# Neural-network predictions for possibly hypothetical materials

[ML-r²SCAN with hybrid band edges] GaN covered by a-Dy₀.₇Ga₀.₃O₁.₅ (remark: a learned potential made the glass; this method failed a lab check; 4f levels left out): conduction band offset ΔEc (positive if lower in GaN) = 1.13 eV
[ML-r2SCAN] tetragonal Cu3 Pt4 Zn1 (space group I4/mmm): shear modulus G = 66 GPa
[ML-r²SCAN+rVV10] ML SnO/VS₂ interface: unrelaxed work of adhesion = 0.26 J/m^2
[ML-r²SCAN+U] monoclinic Bi2 Mg1 O6 V1 (space group P2₁/c): bulk modulus B0 = 136 GPa
[ML-r2SCAN] tetragonal Cr1 Pt6 Ta1 (space group P4/mmm), (102) surface plane: oxygen adsorption energy calculated with the r²SCAN functional = -0.94 eV
[ML-r²SCAN+rVV10] Fm-3m KF(100) on R-3m NaYS2(10-14) (remark: this method failed a lab check): work per unit area to separate the interface into two free surfaces = 0.60 J/m^2
[ML-r²SCAN+rVV10] Pm-3m PrB6(111) on Fm-3m Rb2TeCl6(111) (remark: this method failed a lab check): work per unit area to separate the interface into two free surfaces = 0.39 J/m^2
[an ML model of a dielectric-dependent hybrid with spin–orbit coupling] interface of β-Al₀.₅Ga₁.₅O₃ with β-Al₁.₂₅Ga₀.₇₅O₃ grown on β-Al₀.₅Ga₁.₅O₃(2̄01) (remark: this method failed a lab check): valence band offset ΔEv (positive if lower in β-Al₁.₂₅Ga₀.₇₅O₃) = 0.26 eV
[ML-r²SCAN+rVV10] triclinic B22 H16 O14 Si2 (space group P1̄): effective mass of holes = 6.1 m_e
[ML-r²SCAN+U] orthorhombic Cr1 Ga1 O3 (space group Pnma), (121) surface plane: ionization energy = 6.04 eV
[ML-r²SCAN with HSE06 band edges] monoclinic Ca1 Se3 Zn2 (space group Cc), Ir substitutional on Ca (Ir_Ca) (remark: further charges may be stable): (1+/0) donor level above the valence band = 0.77 eV
[ML-r²SCAN+rVV10] ML PbI₂/Y(0001) interface: unrelaxed work of adhesion = 3.15 J/m^2
[ML-r²SCAN with HSE06 band edges] interface between YGa and InP(001) (remark: this method failed a lab check): electron Schottky barrier = 0.10 eV
[ML-r²SCAN+rVV10] tetragonal Br4 Ru1 S1 Tl2 (space group P4/mmm): formation energy per atom = -0.61 eV atom⁻¹
[ML-r²SCAN with hybrid band edges] ML WSe₂ covered by a-Pr₀.₈Be₀.₂O₀.₈₅N₀.₃₇ (remark: a learned potential made the glass; this method failed a lab check; 4f levels left out): conduction band offset ΔEc (positive if lower in WSe₂) = 2.05 eV
[ML-r²SCAN, quasi-harmonic to first order] tetragonal Mo4 Pb3 (space group P4/nmm): αV/3 at 300 K (r2SCAN) = 13.6 10⁻⁶/K
[ML-r2SCAN] cubic Cu4 In1 Mn1 (space group F4̄3m), (110) surface plane: E_vac − EF = 4.31 eV
[ML-r2SCAN] trigonal Sc7 Sn2 (space group P3̄1m): bulk modulus B0 = 66 GPa
[ML-r²SCAN+rVV10] ML GeS/Ag(100) interface: unrelaxed work of adhesion = 0.82 J/m^2
[an ML model of a dielectric-dependent hybrid with spin–orbit coupling] KNbO3/SrTi0.75Ge0.25O3 on LaScO3(001) (remark: this method failed a lab check): valence band offset ΔEv (positive if lower in SrTi₀.₇₅Ge₀.₂₅O₃) = -0.06 eV
[ML-r²SCAN+rVV10 with HSE06 band edges] Yb₃Si₅(101̄0) on a GaP(110) substrate (remark: this method failed a lab check): electron Schottky barrier = 1.27 eV
[ML-r2SCAN] a-SiO₂/a-HfO₂ interface with Eu–Yb oxide interlayer (cation ratio 50:50) (remark: a learned potential made the glass; this method failed a lab check; the HfO2 is largely crystalline): threshold-voltage change (ΔVTH) = -0.343 V
[ML-r²SCAN+rVV10] glassy 49ZrO₂·41GeO₂·10SiO₂ (remark: a learned potential made the glass): energy of formation = -2.78 eV atom⁻¹
[ML-DD-r²SCANH with spin-orbit coupling] hexagonal Ag1 K3 Mo2 (space group P6₃/mmc): estimated band gap = 0.83 eV
[ML-r2SCAN] orthorhombic B4 Ti1 V2 (space group Pmma): formation energy per atom = -0.97 eV atom⁻¹
[ML-r²SCAN+rVV10] Zr2Al (space group I4/mmm), (213) surface: surface energy γ = 2.02 J/m^2
[ML-r²SCAN, quasi-harmonic to first order] Zr6SnC4 (space group Cmcm): αV/3 at 300 K (r2SCAN) = 6.3 10⁻⁶/K
[ML-r2SCAN] tetragonal Cu4 Ge2 Rh2 Sc2 Si4 Th1 (space group I4/mmm): estimated band gap = 0.00 eV
[ML-HSEsol] orthorhombic Li1 S3 Sr1 Y1 (space group Pnma) (remark: without LO-TO splitting): highest phonon wavenumber at q = 0 (without LO–TO splitting) = 426 cm^-1
[ML-r²SCAN+rVV10] ML MoSSe (S side down)/HfSiS interface: unrelaxed work of adhesion = 0.30 J/m^2
[ML-r²SCAN+rVV10] BaSnGe2O6 (space group C2/c): me* = 1.10 m_e
[ML-r2SCAN] monoclinic As4 Sn2 Sr3 (space group C2/c), at 300 K: κ_lat without phonon-isotope scattering = 1.94 W/m·K